KCa2Au4 [I4/mmm], (116) surface by ML-DFT-r2SCAN → workfunction 2.74 eV
Hf2ZrNi3As6 [Cm], (11-1) surface by ML-DFT-r2SCAN → workfunction 4.70 eV
Sc$_{3}$Ir(100) [Pm$\bar{3}$n, No. 223] by ML-DFT (LDA) → workfunction 3.30 eV
Ti3PtIr2BC2 [P-3m1], (01-14) surface by ML-DFT-r2SCAN → workfunction 4.37 eV
BaIn6 [P4/nbm], (101) surface by ML-DFT-r2SCAN → workfunction 3.50 eV
Ni$_{6}$Bi$_{4}$Te$_{2}$Pd$_{3}$(10$\bar{2}$) [Pm, No. 6] by ML-r2SCAN+rVV10 → workfunction 4.37 eV
NiSe2 [Pnnm], (100) surface by ML-DFT-r2SCAN → workfunction 5.24 eV
Sc$_{4}$TaN$_{5}$(10$\bar{1}$2) [P6$_{3}$/mmc, No. 194] by ML-DFT-r2SCAN → workfunction 3.38 eV